Surrogate-model predictions

ML-predicted r²SCAN+rVV10 predicts that the Ti3Al(0001)/ScPd3(111) interface has a work of separation per unit area of 4.34 J/m2.
ML-predicted r²SCAN+rVV10 predicts that P-3m1 Ni2In3(10-10) on I222 Ag2BaSnSe4(010) (remark: this method failed a lab check: work of separation) has a work of separation per unit area of 1.17 J/m2.
ML-predicted r²SCAN+rVV10 predicts that CuPd(110) on top of lithium niobate-type LiTaO3(10−10) (remark: this method failed a lab check: a work of adhesion's change between two substrates) has an interface separation energy of 1.03 J/m2.
ML-predicted r²SCAN+rVV10 gives the LuRh2(100)/Nb3B4(001) interface a work of separation per unit area of 4.72 J/m2.